{"compound": "Mg3TaIn5Se10", "space_group": "P21", "method": "ML-r2SCAN+rVV10", "formation energy [eV/atom]": -0.85}
{"compound": "Sr2Pt4CuAs3", "space_group": "#115", "method": "ML-r2SCAN meta-GGA", "formation energy [eV/atom]": -0.77}
{"compound": "LiCa4AuSi2", "space_group": "#140", "method": "ML-r2SCAN meta-GGA", "formation energy [eV/atom]": -0.57}
{"compound": "Y4Co3Ga", "space_group": "#38", "method": "ML-r2SCAN meta-GGA", "formation energy [eV/atom]": -0.20}